Surrogate-model predictions for possibly hypothetical materials

We ran ML-HSE06 + SOC on Zn0.5625Cd0.4375Se/Zn0.5625Mg0.4375S0.3125Se0.6875 on Zn0.5625Cd0.4375Se0.75Te0.25(001) (remark: this method failed a lab check) and found that its conduction-band edge of Zn0.5625Mg0.4375S0.3125Se0.6875 above that of Zn0.5625Cd0.4375Se is 0.59 eV.